Crystal & Functional & Remark & Adhesion work (no more than twice the surface energy of the metal) [J m⁻²] \\
\hline
V(110) on LaB6(111) (calcium hexaboride structure) & ML-r²SCAN+rVV10 & this method failed a lab check & 3.50 \\
CoAl (110) on MgAl₂O₄ (001) (spinel structure) & ML-r²SCAN+rVV10 & this method failed a lab check & 0.72 \\